Estimated by a model fitted to DFT

Compound, Space group, System, Method, Result
molybdenite (molybdenum(IV) sulfide), "P6_3/mmc, #194", beryllium–nickel complex (Be_Mo–Ni_i), estimated HSE06, pairing energy (energy cost of separating the pair) for neutral pair from neutral constituents 1.89 eV
anatase titania, "I4_1/amd, #141", tellurium–oxygen complex (Te_O–O_i), surrogate HSE06, pairing energy (energy cost of separating the pair) for Te_O⁺⁴ + O_i⁰ -> (Te_O-O_i)⁺⁴ 0.88 eV